Machine-learning estimates, not calculations

Crystal & Theory & Remark & Work of separation W$_{sep}$ [J/m2] \\
\hline
tetragonal ZrS (001) deposited on cubic Cu$_{3}$TaS$_{4}$ (110) & ML-r²SCAN+rVV10 & this method failed a lab check: work of separation & 0.59 \\
cubic AlAs (111)B deposited on C54 RuAl$_{2}$ (001) & ML-r²SCAN+rVV10 & - & 1.93 \\
cubic ZrRh$_{3}$ (110) deposited on tetragonal CuAlSe$_{2}$ (101) & ML-r²SCAN+rVV10 & this method failed a lab check: work of separation & 2.38 \\
monoclinic CuAl (10-1) deposited on cubic TbHg (110) & ML-r²SCAN+rVV10 & - & 2.32 \\
trigonal Ti$_{2}$O (0001) deposited on cubic ZnTe (111)B & ML-r²SCAN+rVV10 & this method failed a lab check: work of separation & 2.32 \\
cubic Sc$_{4}$C$_{3}$ (100) deposited on orthorhombic K$_{2}$PtS$_{2}$ (001) & ML-r²SCAN+rVV10 & - & 1.3 \\
face-centered cubic Pb (100) deposited on rhombohedral RbHoS$_{2}$ (0001) & ML-r²SCAN+rVV10 & this method failed a lab check: work of separation & 0.22 \\
TiO$_{2}$ (110) [P4$_{2}$/mnm] deposited on loellingite FeAs$_{2}$ (010) & ML-r²SCAN+rVV10 & - & 0.43 \\